trigonal Ba$_3$OS$_2$ in P$\bar{3}$m1 by ML-r²SCAN => hole effective mass m$_p$* 1.32 mₑ
orthorhombic BaSc$_2$Te$_4$ in Pnma by ML-r2SCAN+rVV10 => hole effective mass m$_p$* 0.44 mₑ
K2Na4P6W3O27 in C2/c by ML-r²SCAN => hole effective mass m$_p$* 17.1 mₑ
rhombohedral Zn$_3$Cd$_3$Ni$_{10}$O$_{16}$ in R$\bar{3}$m by ML-r2SCAN+U => hole effective mass m$_p$* 1.97 mₑ
monoclinic CaZr$_3$Cu$_2$O$_9$ in C2/m by ML-r²SCAN => hole effective mass m$_p$* 4.0 mₑ
GdAu3O6 in P63mc by ML-r²SCAN => hole effective mass m$_p$* 3.4 mₑ
monoclinic K$_2$Li$_2$PuSe$_4$ in C2/m by ML-r2SCAN+rVV10 => hole effective mass m$_p$* 1.78 mₑ
triclinic C$_{12}$H$_{12}$Cl$_2$N$_2$O$_3$ in P$\bar{1}$ by ML-r2SCAN+rVV10 => hole effective mass m$_p$* 9.3 mₑ
C9H14FSc in P21 by ML-r2SCAN+rVV10 => hole effective mass m$_p$* 8.0 mₑ
triclinic Bi$_4$SeTe$_5$ in P1 by ML-r2SCAN+rVV10 => hole effective mass m$_p$* 0.39 mₑ
rhombohedral Ba$_4$CaCl$_{10}$ in R$\bar{3}$m by ML-r2SCAN+rVV10 => hole effective mass m$_p$* 2.48 mₑ
orthorhombic La$_2$ZnHfO$_6$ in Fddd by ML-r²SCAN => hole effective mass m$_p$* 1.37 mₑ
SrYAgSeS2 in Cmcm by ML-r²SCAN => hole effective mass m$_p$* 0.88 mₑ
triclinic C$_4$H$_6$CaN$_8$S$_2$ in P$\bar{1}$ by ML-r2SCAN+rVV10 => hole effective mass m$_p$* 7.8 mₑ
monoclinic Ba$_2$As$_7$Br in P2$_1$/m by ML-r²SCAN => hole effective mass m$_p$* 1.02 mₑ
Mg2CrBr6 in C2/m by ML-r2SCAN+U+rVV10 => hole effective mass m$_p$* 4.7 mₑ